# Approximate values from a learned model for known or invented materials

ML-r2SCAN+rVV10 with HSE06 band edges run on Ia-3 In2O3(110) on F-43m CdS(110) finished: hole barrier from In₂O₃ into CdS = -1.05 eV
ML-r2SCAN+rVV10 with HSE06 band edges run on rhombohedral Al₄C₃(0001) on a rhombohedral MgTiO₃(0001) substrate finished: hole barrier from Al₄C₃ into MgTiO₃ = 3.43 eV
ML-r2SCAN+rVV10 with HSE06 band edges run on orthorhombic SrBi₂Ta₂O₉(100) on a tetragonal Ga₂AsP(100) [zincblende (110)] substrate finished: hole barrier from SrBi₂Ta₂O₉ into Ga₂AsP = -2.80 eV
ML-r2SCAN+rVV10 with HSE06 band edges run on tetragonal Ba₂CaWO₆(112) on a monoclinic Cu₂SnS₃(010) substrate finished: hole barrier from Ba₂CaWO₆ into Cu₂SnS₃ = -2.81 eV
ML-r2SCAN+rVV10 with HSE06 band edges run on pyrochlore Ca₂Ta₂O₇(110) on an orthorhombic SrCaGe(001) substrate, coincidence cell 2 finished: hole barrier from Ca₂Ta₂O₇ into SrCaGe = -3.33 eV
ML-r2SCAN+rVV10 with HSE06 band edges run on rhombohedral In₅Cl₉(101̄1) on an orthorhombic AlGaN₂(100) [wurtzite (11-20)] substrate finished: hole barrier from In₅Cl₉ into AlGaN₂ = -0.38 eV
ML-r2SCAN+rVV10 with HSE06 band edges run on rhombohedral RbTbSe₂(112̄0) on a cubic Ge(100) substrate (remark: 4f levels left out) finished: hole barrier from RbTbSe₂ into Ge = -1.84 eV
ML-r2SCAN+rVV10 with HSE06 band edges run on orthorhombic KAs(001) on a fergusonite NdNbO₄(010) substrate (remark: 4f levels left out) finished: hole barrier from KAs into NdNbO₄ = 4.56 eV